LiGa(SO$_4$)$_2$ in C2/m by ML-r2SCAN → m$_h$ 2.36 m_e
FrPbTlBr$_6$ in P6$_3$ by ML-r2SCAN+rVV10 → m$_h$ 5.0 m_e
RhPb contact to ZnO(0001) by ML-r2SCAN → interfacial energy γ 1.07 J m-2
BaSrMgSe$_3$ in Pnma, temp. 300 K by ML-r2SCAN+rVV10 → phonon thermal conductivity of the isotopically pure crystal 1.68 W/(m K)